Estimates from a network trained on simulations for known or invented materials (not first-principles results)

With an ML model of a learned potential, we obtain for amorphous As53Sr32Ta15 oxide a density of 4.67 g/cm³.

Calculations on GdHfO₃ [No. 62] with ML-r²SCAN+U yield a mean linear thermal expansion at 300 K of 8.4 ppm/K.

With an ML model of the study of a defect (r²SCAN, against HSE06's band edges), we obtain for interstitial Be in Be3MgTe4 [I-42m] (remark: further charges may be stable) a defect's formation energy in mid-gap, under the growth that favours it of 2.90 eV.

With ML-HSE06+SOC, we obtain for the Si₁₋ₓGeₓ (x = 0.15625)/Si₁₋ₓGeₓ (x = 0.6875) heterojunction, coherently strained to (001)-oriented Si₀.₇₅Ge₀.₂₅ (remark: this method failed a lab check) a hole barrier from the first layer into the second of -0.52 eV.

With ML-r2SCAN, we obtain for W at infinite dilution in face-centered cubic rhodium a heat of solution from its element of -1.14 eV.

Calculations on non-crystalline Si₀.₅₆Sc₀.₄₄O₀.₈₉N₀.₅₉₃ with an ML model of a learned potential yield a density of 3.21 g/cm³.

With ML-r²SCAN+rVV10, we obtain for Br₆Cs₄Sr [No. 167] a predicted band gap of 4.95 eV.

With ML-r²SCAN+rVV10, we obtain for amorphous Sb28As28Te44 (remark: a learned potential made the glass) a Young's modulus of 22.6 GPa.

With ML-PBEsol, we obtain for Cu₄PrSi [No. 191] a resistivity at 300 K of 17.3 μΩ cm.

Calculations on Na4Sb9As3I8O16 [I4mm] with ML-HSE06 yield a predicted band gap of 1.74 eV.

Calculations on B and Ir on each other's sites in CuIr3B4 [P63/m] (charge: 0) with ML-r2SCAN yield an energy to exchange two nearby atoms of 2.68 eV.

With ML-HSE06, we obtain for C₁₀H₆Cl₆TlN₂ [No. 15] a predicted band gap of 2.56 eV.

Calculations on amorphous Ge33As46S21 with ML-r²SCAN+rVV10 (remark: a learned potential made the glass) yield a density of 4.42 g/cm³.

Calculations on ThOSe (001) on AgBr (100) with ML-r²SCAN+rVV10 (remark: this method failed a lab check) yield a work of separation of 0.61 J/m².

Calculations on ErFe2Ge2C [P-4m2] with ML-r2SCAN yield a shear modulus of 56 GPa.

Calculations on BaSiO₃ (001) on Sb₂S₃ (100) with ML-r²SCAN+rVV10 (remark: this method failed a lab check) yield a work of separation of 0.37 J/m².